Rough figures, taken from calculations and perturbed at random

With approximate HSE, we obtain for the point defect Fe$_{\mathrm{Al}}$ in corundum (aluminum oxide) a charge-state transition level (0/-) referenced to the VBM of 4.41 eV.
Calculations on P on Si's site next to interstitial O in β-Si3N4 [P63/m] with approximate HSE yield a charge-state transition level (+/0) referenced to the VBM of 1.12 eV.
Calculations on the (Bi$_{\mathrm{Si}}$ + Bi$_{\mathrm{Si}}$) complex in silicon with approximate HSE yield a charge-state transition level (+/0) referenced to the VBM of 0.84 eV.